Estimates for ideal, clean interfaces

Formula & Method & Remark & Work of separation [J/m²] \\
\hline
Im-3m Na(100) on I4/m Ba2CaWO6(110) & ML-estimated r²SCAN+rVV10 & this method failed a lab check: work of separation & 0.99 \\
Pm-3m PrHg(100) on I4/m Ba2CaWO6(001) & ML-estimated r²SCAN+rVV10 & this method failed a lab check: work of separation & 1.91 \\
P4/nmm PbClF(001)/Ima2 Sr$_2$In$_2$O$_5$(100) junction & ML-estimated r²SCAN+rVV10 & - & 0.88 \\
P6$_3$/mmc Be(10$\bar{1}$1)/Pnma Pt$_2$Ge$_3$(001) junction & ML-estimated r²SCAN+rVV10 & - & 2.44 \\
P$\bar{3}$m1 PtSe$_2$(0001)/P6$_3$/mmc Re(0001) junction & ML-estimated r²SCAN+rVV10 & - & 1.82 \\
Pm$\bar{3}$m SrHg(111)/I4/mcm W$_5$Si$_3$(110) junction & ML-estimated r²SCAN+rVV10 & - & 2.04 \\
Cmcm ScGe(111)/P6$_3$/mmc Sm(0001) junction & ML-estimated r²SCAN+rVV10 & - & 2.17 \\
R$\bar{3}$c NaNO$_3$(0001)/R$\bar{3}$ Y$_6$WO$_{12}$(10$\bar{1}$1) junction & ML-estimated r²SCAN+rVV10 & - & 0.72 \\
Cmcm TaB(111)/Pnnm RuSb$_2$(110) junction & ML-estimated r²SCAN+rVV10 & this method failed a lab check: work of separation & 2.06 \\
Pnnm CuSe2(010) on P4/ncc Sr3SiO5(110) & ML-estimated r²SCAN+rVV10 & this method failed a lab check: work of separation & 0.72 \\
P6$_3$/mmc Ho(10$\bar{1}$0)/Pnma Pt$_2$Ge$_3$(201) junction & ML-estimated r²SCAN+rVV10 & - & 3.36 \\
Pnma Pt$_2$Ge$_3$(100)/R$\bar{3}$ CrI$_3$(0001) junction & ML-estimated r²SCAN+rVV10 & this method failed a lab check: work of separation & 0.73 \\
I4/mcm Ir3Si(110) on Fm-3m Th(111) & ML-estimated r²SCAN+rVV10 & - & 5.12 \\
P4$_2$/mnm IrO$_2$(100)/P6/mmm MgB$_2$(10$\bar{1}$0) junction & ML-estimated r²SCAN+rVV10 & - & 4.02 \\
P6$_3$/mmc PtSb(10$\bar{1}$1)/Fm$\bar{3}$m ZrN(100) junction & ML-estimated r²SCAN+rVV10 & - & 2.23 \\
I4/mcm CuAl2(110) on P63/mmc Tm(0001) & ML-estimated r²SCAN+rVV10 & - & 3.07 \\